# Approximate values from a learned model for known or invented materials (not first-principles results)

At the ML-r²SCAN+rVV10 level, Se$_{4}$I$_{2}$O$_{15}$ (#1) shows a m$_{h}$* of 5.5 m₀. At the ML-r²SCAN+rVV10 with HSE06 band edges level, a TiW (110) [bcc (110)]/CaH$_{2}$ (100) Schottky contact (remark: this method failed a lab check) shows an E$_{c}$ − E$_{F}$ at the interface of 0.99 eV. At the ML-r²SCAN+rVV10 level, amorphous Si74Ni19Al7 oxide (remark: a learned potential made the glass) shows a modulus of elasticity of 69 GPa. According to ML-r2SCAN, the Al$_{3}$Sr–a-Al$_{2}$O$_{3}$ interface (remark: a learned potential made the glass) has an unrelaxed interfacial separation energy per unit area of 1.55 J m⁻².